1. AcMgRuO6 in P312, trigonal: ML-r2SCAN+U net magnetic moment 0.103 μB/atom
2. Mg7Pt2Au2 in I4/mmm, tetragonal: ML-DFT-r2SCAN net magnetic moment 0.000 μB/atom
3. HfAlB4 in Immm: ML-DFT-r2SCAN net magnetic moment 0.000 μB/atom
4. GeMn2O5 in Pm: ML-DFT-r2SCAN net magnetic moment 0.000 μB/atom
5. Ga5Si3 in P-3: ML-DFT-r2SCAN net magnetic moment 0.000 μB/atom
6. ThNbFeGe in P-42m, tetragonal: ML-r2SCAN+rVV10 net magnetic moment 0.000 μB/atom
7. Hf2ZrSi3Ni3 in Cm, monoclinic: ML-DFT-r2SCAN net magnetic moment 0.000 μB/atom
8. SnSiTe4 in Cmc21, orthorhombic: ML-r2SCAN+rVV10 net magnetic moment 0.000 μB/atom